# Properties predicted by machine learning (not first-principles results)

Ca3GaCu4NiO8 [Ima2] was studied in ML-HSE06, where its estimated band gap equals 1.44 eV.

The point defect V_N in C8H12N2O4 [P2_1/c] was studied in ML-DD-RSH-CAM (remark: further charges may be stable), where its (+1/0) CTL above the VBM equals 2.36 eV.